Estimates for ideal, clean interfaces

1. orthorhombic Sr2Sn(100) with a cubic TbHg(110) overlayer: estimated r²SCAN+rVV10 (remark: this method failed a lab check: work of separation) ideal work of separation (W_sep) 1.3 J/m^2
2. Fm-3m NbN(100) on Im-3m Cr(100): estimated r²SCAN+rVV10 ideal work of separation (W_sep) 1.9 J/m^2
3. cubic ZnGa2O4(110) with an orthorhombic PrScO3(100) overlayer: estimated r²SCAN+rVV10 ideal work of separation (W_sep) 2.7 J/m^2
4. hexagonal Ru(10-10) with an orthorhombic HfSi(001) overlayer: estimated r²SCAN+rVV10 ideal work of separation (W_sep) 4.2 J/m^2
5. orthorhombic InS(010) with a hexagonal Mo2GaC(10-10) overlayer: estimated r²SCAN+rVV10 (remark: this method failed a lab check: work of separation) ideal work of separation (W_sep) 1.1 J/m^2